Machine-learning estimates, not calculations

Crystal & Functional & Remark & Work of separation W$_{sep}$ [J m⁻²] \\
\hline
Au(111) on CaWO4(112) (scheelite structure) & ML-r2SCAN+rVV10 & this method failed a lab check: a work of adhesion's change between two substrates & 0.49 \\
Pm-3m HfRu(100) on Fm-3m SrCl2(110) & ML-r2SCAN+rVV10 & this method failed a lab check: work of separation & 0.95 \\
P6$_3$/mmc ZrNi$_3$ (0001) on top of Pm$\bar{3}$m NbIr$_3$ (111) & ML-r2SCAN+rVV10 & - & 5.76 \\
Sr(001) on SrMoO3(110) (cubic perovskite structure) & ML-r2SCAN+rVV10 & this method has passed no lab check, and failed one on pairs that react & 1.39 \\
Ti(0001) on TaN-ended Ta2N(11−21) (ε-Fe2N structure) & ML-r2SCAN+rVV10 & this method has passed no lab check, and failed one on pairs that react & 4.48 \\
Fd$\bar{3}$m Ge (100) on top of Fd$\bar{3}$m ZnCr$_2$O$_4$ (110) & ML-r2SCAN+rVV10 & - & 1.5 \\
Zn (0001) on top of LiF (001) & ML-r2SCAN+rVV10 & this method failed a lab check: a work of adhesion's change between two substrates & 0.25 \\
Fm$\bar{3}$m Ag (110) on top of Cmcm CaAg (010) & ML-r2SCAN+rVV10 & - & 1.94 \\
I4$_1$md TaP (001) on top of Fm$\bar{3}$m Co (111) & ML-r2SCAN+rVV10 & - & 4.46 \\
Pm$\bar{3}$n V$_3$Ge (111) on top of Pm$\bar{3}$n V$_3$Si (100) & ML-r2SCAN+rVV10 & - & 4.53 \\
TiN(001) on BaWO4(001) (scheelite structure) & ML-r2SCAN+rVV10 & this method failed a lab check: a work of adhesion's change between two substrates & 0.78 \\
P4/nmm SrHCl (001) on top of F$\bar{4}$3m CuBr (100) & ML-r2SCAN+rVV10 & - & 0.4 \\
Zr (0001) on top of Si-terminated W$_5$Si$_3$ (110) & ML-r2SCAN+rVV10 & this method has passed no lab check, and failed one on pairs that react & 3.7 \\
I4/mcm Mo$_5$Ge$_3$ (101) on top of Pnna SnWO$_4$ (010) & ML-r2SCAN+rVV10 & this method failed a lab check: work of separation & 1.63 \\
Pm$\bar{3}$n V$_3$Sn (100) on top of P$\bar{3}$m1 PdTe$_2$ (0001) & ML-r2SCAN+rVV10 & - & 2.36 \\
P6$_4$22 TaSi$_2$ (10$\bar{1}$0) on top of Pm$\bar{3}$m LaCd (100) & ML-r2SCAN+rVV10 & - & 3.15 \\